Estimated by a model fitted to DFT

[surrogate DFT-HSE06] SiC (P63mc), vanadium migration by the interstitial mechanism, 4H, charge +2: migration barrier = 2.93 eV
[ML-predicted DFT-r2SCAN] ZrO2 (P42/nmc), S migration by the interstitial mechanism, tetragonal, charge -2: migration barrier = 1.43 eV
[ML-DFT-HSE06] TaLiO3 (R3c, rhombohedral), interstitial Ga diffusion, rhombohedral, +1 charge state: migration barrier = 1.22 eV